# Properties predicted by machine learning

ML-r²SCAN with HSE06 band edges run on BaSi(PO4)2 (space group C2/m), Br on O's site, in the growth that favours it most (remark: further charges may be stable) finished: formation energy with Fermi level in mid gap = 2.79 eV
ML-r²SCAN+rVV10 with HSE06 band edges run on P4SiSr4 (space group P-43n, #218), V_Sr, in the growth limit that most favours this defect (remark: further charges may be stable) finished: formation energy with Fermi level in mid gap = 2.36 eV
ML-r²SCAN+rVV10 with HSE06 band edges run on Cd7MgSe8 (space group F-43m), interstitial H, in the growth that favours it most (remark: further charges may be stable) finished: formation energy with Fermi level in mid gap = 1.48 eV
ML-r²SCAN+rVV10 with HSE06 band edges run on Ga2SbSe4 (space group P4/nnc), interstitial H, in the growth that favours it most (remark: further charges may be stable) finished: formation energy with Fermi level in mid gap = 1.60 eV